# Approximate values from a learned model

We ran ML-r²SCAN+rVV10 on Pr8In4CoSeS4 (P4/nmm) and found that its ε<sub>1</sub> at 633 nm is 1.0.

We ran ML-r2SCAN meta-GGA on MgHf2Al9 (P6/mmm) and found that its ε<sub>1</sub> at 633 nm is -1.7.

We ran ML-r2SCAN meta-GGA on CaFe<sub>4</sub>Bi<sub>6</sub>Sb<sub>6</sub> (P3m1) and found that its ε<sub>1</sub> at 633 nm is 2.9.

We ran ML-r2SCAN meta-GGA on Y7Hf2SiNi3Ru2 (P21/m) and found that its ε<sub>1</sub> at 633 nm is 0.6.

We ran ML-r2SCAN meta-GGA on Y<sub>2</sub>CuGe<sub>7</sub>Pt<sub>3</sub>Au<sub>9</sub> (P-4m2) and found that its ε<sub>1</sub> at 633 nm is -4.0.

We ran ML-r2SCAN meta-GGA on TmRh3B2 (P6/mmm) and found that its ε<sub>1</sub> at 633 nm is -1.8.

When MgTiPtNi (F-43m) is calculated with ML-r2SCAN meta-GGA, the ε<sub>1</sub> at 633 nm is 1.8.

When Y<sub>4</sub>In<sub>3</sub>Ag (P4/mmm) is calculated with ML-r2SCAN meta-GGA, the ε<sub>1</sub> at 633 nm is -2.0.

When MgTa<sub>6</sub>Fe<sub>7</sub>Ir<sub>5</sub> (Pmmm) is calculated with ML-r2SCAN meta-GGA, the ε<sub>1</sub> at 633 nm is 5.1.

We ran ML-r2SCAN meta-GGA on PdNi<sub>6</sub>Sb<sub>2</sub> (Immm) and found that its ε<sub>1</sub> at 633 nm is -6.5.

When Ca<sub>3</sub>Ga<sub>3</sub>Ni (C2/m) is calculated with ML-r2SCAN meta-GGA, the ε<sub>1</sub> at 633 nm is -5.5.

We ran ML-r2SCAN meta-GGA on AgScAu2Ga2 (P3m1) and found that its ε<sub>1</sub> at 633 nm is -3.6.

We ran ML-r2SCAN meta-GGA on La<sub>5</sub>Sc (R32) and found that its ε<sub>1</sub> at 633 nm is -14.9.

We ran ML-r2SCAN meta-GGA on Ga<sub>6</sub>Ag<sub>5</sub>Au (Cmmm) and found that its ε<sub>1</sub> at 633 nm is -25.8.

When Ca<sub>3</sub>Pd<sub>3</sub>Ge (Cmcm) is calculated with ML-r2SCAN meta-GGA, the ε<sub>1</sub> at 633 nm is -5.9.

We ran ML-r2SCAN meta-GGA on Ca<sub>2</sub>Cu<sub>3</sub>AgSi<sub>4</sub> (P-4m2) and found that its ε<sub>1</sub> at 633 nm is -7.8.

When Ti2Ni2In (P42/mnm) is calculated with ML-r2SCAN meta-GGA, the ε<sub>1</sub> at 633 nm is 0.0.

We ran ML-r2SCAN meta-GGA on Ru12Zn2P7 (P-6) and found that its ε<sub>1</sub> at 633 nm is 7.4.

When LiPd (Pnma) is calculated with ML-r2SCAN meta-GGA, the ε<sub>1</sub> at 633 nm is -4.4.

When Sr<sub>4</sub>Pt<sub>3</sub>Al (Pmm2) is calculated with ML-r2SCAN meta-GGA, the ε<sub>1</sub> at 633 nm is -0.2.

When Ca2Al2Ge3 (C2/m) is calculated with ML-r2SCAN meta-GGA, the ε<sub>1</sub> at 633 nm is 12.6.

When Sr3In7Co4Si8 (Cmcm) is calculated with ML-r2SCAN meta-GGA, the ε<sub>1</sub> at 633 nm is 5.7.

We ran ML-r2SCAN meta-GGA on HfTe (P4/nmm) and found that its ε<sub>1</sub> at 633 nm is 8.5.

We ran ML-r2SCAN meta-GGA on TiRuGa (Cmcm) and found that its ε<sub>1</sub> at 633 nm is 12.5.

We ran ML-r2SCAN meta-GGA on Y8In3 (C2/m) and found that its ε<sub>1</sub> at 633 nm is -1.7.

When MgSi2Bi3Pd2Au7 (P-1) is calculated with ML-r2SCAN meta-GGA, the ε<sub>1</sub> at 633 nm is -10.3.

When Y2Pd2Li15 (R-3m) is calculated with ML-r2SCAN meta-GGA, the ε<sub>1</sub> at 633 nm is -10.7.

When VTi<sub>2</sub>S<sub>4</sub> (Fd-3m) is calculated with ML-r2SCAN meta-GGA, the ε<sub>1</sub> at 633 nm is 3.4.

We ran ML-r2SCAN meta-GGA on SrCu<sub>4</sub>P<sub>3</sub> (P4/mmm) and found that its ε<sub>1</sub> at 633 nm is 5.7.

We ran ML-r2SCAN meta-GGA on HoNiCu<sub>4</sub> (Cmmm) and found that its ε<sub>1</sub> at 633 nm is -9.9.

When Ca<sub>4</sub>Pt<sub>2</sub>AuIn (R-3m) is calculated with ML-r2SCAN meta-GGA, the ε<sub>1</sub> at 633 nm is -6.2.

We ran ML-r2SCAN meta-GGA on VSiSb (P4/nmm) and found that its ε<sub>1</sub> at 633 nm is 21.6.